These notes report only estimates from a machine-learned model of what the named methods would give, not calculations or measurements. Some random noise has been added.

The table lists the ML-r2SCAN meta-GGA segregation energy (best interface site versus semiconductor bulk, negative values favour pile-up) for Si on a host lattice site sitting between the Ni2Si (Co2Si type) film and the Ge(110) surface (remark: an idealized interface) as about -0.5 eV.
For the segregation energy (dopant energy at the best interface site minus that inside the semiconductor) of a single Pt interstitial at the Ge(110) face beneath a layer of LaRh2 (relaxed from COD 1539384) (remark: an idealized interface), ML-r2SCAN meta-GGA yields -2.73 eV.
Result for an interstitial Au atom located at the Si(110)/Ti3Cu4 boundary (remark: an idealized interface), ML-r2SCAN meta-GGA level, segregation energy per atom (most stable interface position minus a position inside the semiconductor): -3.2 eV.
Turning to an extra S atom between lattice sites at the Bi/Si(100) interface (remark: an idealized interface), the ML-r2SCAN meta-GGA interfacial segregation energy amounts to -3.3 eV.
The segregation energy (best interface site versus semiconductor bulk, negative values favour pile-up) obtained with ML-r2SCAN meta-GGA for an extra H atom between lattice sites at the interface of NiAl on Si(110) (remark: an idealized interface) is about -1.2 eV.
The ML-r2SCAN meta-GGA functional places the dopant segregation energy for an extra Mn atom between lattice sites at the junction of MoN (rock salt) and Si(110) (remark: an idealized interface) at -1.0 eV.
Evaluating the interface segregation energy (referenced to the dopant inside the semiconductor, negative if the best interface site attracts it) for a single C interstitial in the interfacial region of TaPd2/Ge(110) (remark: an idealized interface) with ML-r2SCAN meta-GGA gives -1.87 eV.
The short answer is that the ML-r2SCAN meta-GGA minimum segregation energy (interface minus semiconductor interior, at the most favourable site) for amorphous Tm0.7Al0.3O0.91N0.39 on SiGe3(001) with an extra O atom between lattice sites at the interface (remark: an idealized interface; a learned potential made the glass) is about -1.3 eV.
The predicted dopant segregation energy for a single As atom replacing Ge at the plane of contact between Gd3Si5 and Ge(100) (remark: an idealized interface), using ML-r2SCAN meta-GGA, is -2.0 eV.
Result for the Zr_i defect at the interface of YGe (CrB type) on Si(110) (remark: an idealized interface), ML-r2SCAN meta-GGA level, segregation energy (final minus initial energy as the dopant leaves the semiconductor interior for the best interface site): -2.2 eV.
The ML-r2SCAN meta-GGA prediction for the segregation energy (dopant energy at the best interface site minus that inside the semiconductor) of Zn at an interstitial site located at the Si(100)/ScCu boundary (remark: an idealized interface) is -1.5 eV.
The table lists the ML-r2SCAN meta-GGA dopant segregation energy for the Li interstitial sitting between the Ga film and the SiGe(100) surface (remark: an idealized interface) as -0.7 eV.
